Estimates, from a fitted model

# ML-estimated formation enthalpy per atom [eV/at.]; ML-estimated Debye temperature Θ_D [kelvin]
BiTaS4: -0.71 200
ZnH6SO7 (Pbca, #61): -1.32 380
LaMnF7: -3.41 310
K2NaLaCl6: -2.43 210
Mg3RhN: -0.65 450
Te2Bi2O9: -1.23 350
K3BF6: -3.15 290
Ca5Pd2: -0.47 220
K4NaNdPt2F16: -2.70 250
Ta1.94Sb0.06H0.94: -0.12 300
ZrLa2: -0.04 170
Al3Pd: -0.52 430
ErBrO: -3.28 230
Zr3TaS: -0.80 280
SbS2 (I-42d, #122): -0.25 210
SeS3: 0.00 170
FeAl2S4: -1.15 370
CoLa: -0.09 180
RbYH4: -0.49 290
CaH4O2F2 (Pbcn, #60): -2.06 400
K2NaNdCl6: -2.41 210
GeCl2: -0.91 180
Nb7Sb8: -0.40 300
MgP: -0.68 460
ReF4: -2.12 250
Cs5Ti6Cl3O25: -2.07 300
TeI2: -0.09 110
Tb2SiS5: -1.80 310
Li3FeF6: -2.95 500
F2KRb: -2.91 270
Rh2Se3 (Pbcn): -0.46 310
ZnAgSb2: -0.05 210